compound & space group & system & method & result \\
\hline
calcium nitride chloride & R$\bar{3}$m & at 300 kelvin & ML-r²SCAN & lattice thermal conductivity κ$_{l}$ in the absence of isotopic disorder 6.9 W m-1 K-1 \\
SrPb$_{3}$O$_{4}$ & P$\bar{6}$2c & - & ML-r²SCAN & κ$_{L}$ (avg., isotopically pure, 300 K, r2SCAN-BTE) 1.95 W m-1 K-1 \\
AgCdSbSe$_{4}$ & I$\bar{4}$ & - & ML-r²SCAN & κ$_{L}$ (avg., isotopically pure, 300 K, r2SCAN-BTE) 1.24 W m-1 K-1 \\
Cs$_{3}$Ac$_{3}$PaS$_{8}$ & R$\bar{3}$m & at 300 kelvin & ML-r²SCAN & lattice thermal conductivity κ$_{l}$ in the absence of isotopic disorder 1.56 W m-1 K-1 \\
Ca$_{8}$Hf$_{3}$Si$_{4}$O$_{22}$ & Cm & at 300 kelvin & ML-r²SCAN & lattice thermal conductivity κ$_{l}$ in the absence of isotopic disorder 1.45 W m-1 K-1 \\
GaCs & Pnnm & temperature: 300 & ML-r²SCAN & κ$_{L}$ (avg., isotopically pure, 300 K, r2SCAN-BTE) 0.52 W m-1 K-1 \\
cadmium phosphorus triselenide & C2/m & - & ML-r2SCAN+rVV10 & κ$_{L}$ (avg., isotopically pure, 300 K, r2SCAN-BTE) 1.41 W m-1 K-1 \\
Rb$_{2}$Li$_{2}$ZrS$_{4}$ & C2/m & temperature: 300 & ML-r2SCAN+rVV10 & κ$_{L}$ (avg., isotopically pure, 300 K, r2SCAN-BTE) 1.89 W m-1 K-1 \\